Learned estimates of DFT results for possibly hypothetical materials (not simulated directly):

ML-r²SCAN+rVV10 predicts that amorphous Ti52Y48 oxide (remark: a learned potential made the glass) has a gravimetric density of 4.63 g/cm^3.

ML-r²SCAN+rVV10 predicts that amorphous Hf0.57Y0.31Si0.12O1.845 (remark: a learned potential made the glass) has a gravimetric density of 7.40 g/cm^3.

ML-r²SCAN+rVV10 predicts that amorphous Zr0.36Ti0.32Hf0.32O2 (remark: a learned potential made the glass) has a gravimetric density of 6.34 g/cm^3.

ML-r²SCAN+rVV10 predicts that amorphous B0.87Ta0.07Si0.06O1.6 (remark: a learned potential made the glass) has a gravimetric density of 2.43 g/cm^3.